Machine-learning estimates, not calculations

{"compound": "orthorhombic Mo2C (101)/orthorhombic MoGe2 (001)", "method": "ML-estimated r²SCAN+rVV10", "work per unit area to separate the interface into two free surfaces [J m-2]": 4.29}
{"compound": "rhombohedral TlBiS2 (10-14)/cubic BaSnO3 (110)", "method": "ML-estimated r²SCAN+rVV10", "work per unit area to separate the interface into two free surfaces [J m-2]": 0.95}
{"compound": "cubic LaRu2 (110)/orthorhombic GdGaO3 (100)", "method": "ML-estimated r²SCAN+rVV10", "remark": "this method failed a lab check: work of separation", "work per unit area to separate the interface into two free surfaces [J m-2]": 2.32}
{"compound": "cubic KTaO3 (110)/cubic AlP (100)", "method": "ML-estimated r²SCAN+rVV10", "work per unit area to separate the interface into two free surfaces [J m-2]": 1.27}
{"compound": "cubic Nb3Pt (110)/cubic ThGe (100)", "method": "ML-estimated r²SCAN+rVV10", "work per unit area to separate the interface into two free surfaces [J m-2]": 3.11}
{"compound": "tetragonal PbF4 (001)/trigonal HfS2 (0001)", "method": "ML-estimated r²SCAN+rVV10", "work per unit area to separate the interface into two free surfaces [J m-2]": 0.22}
{"compound": "cubic Na (110)/hexagonal LaZn5 (0001)", "method": "ML-estimated r²SCAN+rVV10", "work per unit area to separate the interface into two free surfaces [J m-2]": 1.23}
{"compound": "cubic GaSb (110)/orthorhombic PbCl2 (101)", "method": "ML-estimated r²SCAN+rVV10", "work per unit area to separate the interface into two free surfaces [J m-2]": 0.56}
{"compound": "cubic Co2MnSi (111)/tetragonal MnAl (001)", "method": "ML-estimated r²SCAN+rVV10", "work per unit area to separate the interface into two free surfaces [J m-2]": 4.58}
{"compound": "F-43m ZnTe(111)A on P3121 Se(10-10)", "method": "ML-estimated r²SCAN+rVV10", "work per unit area to separate the interface into two free surfaces [J m-2]": 0.27}
{"compound": "Fm-3m NbN(100) on Fm-3m Al(110)", "method": "ML-estimated r²SCAN+rVV10", "work per unit area to separate the interface into two free surfaces [J m-2]": 1.42}
{"compound": "tetragonal NbGa3 (101)/cubic HfRu (110)", "method": "ML-estimated r²SCAN+rVV10", "work per unit area to separate the interface into two free surfaces [J m-2]": 3.73}